Estimated by a model fitted to DFT

At the estimated HSE06 hybrid DFT level, interstitial Co next to interstitial H in wurtzite AlN (P63mc) (remark: shallow levels aren't counted) shows a transition level above valence band (+2/0) of 2.63 eV.

According to ML-estimated HSE06 hybrid DFT, a pair made of the Cr interstitial and the H interstitial (Cr_i–H_i) in Si2N2O (Cmc2_1) (remark: shallow levels aren't counted) has a transition level above valence band (0/-1) of 4.89 eV.

According to estimated HSE06 hybrid DFT, a pair made of a N substitutional on O and a P substitutional on Al (N_O–P_Al) in α-Al2O3 (R-3c) (remark: shallow levels aren't counted) has a transition level above valence band (+3/+2) of 0.52 eV.

At the ML-predicted HSE06 hybrid DFT level, a pair made of a Ru substitutional on Si and a Si monovacancy (Ru_Si–V_Si) in 4H-SiC (remark: shallow levels aren't counted) shows a transition level above valence band (0/-1) of 1.87 eV.